## Ni(001)/M′-fergusonite-structured YTaO4(010)
ML-r2SCAN+rVV10 with HSE06 band edges results
electron barrier: 1.24 eV

## Mo(110) on ZrO2-ended BaZrO3(001) (cubic perovskite structure)
ML-r2SCAN+rVV10 with HSE06 band edges results
electron barrier: 1.10 eV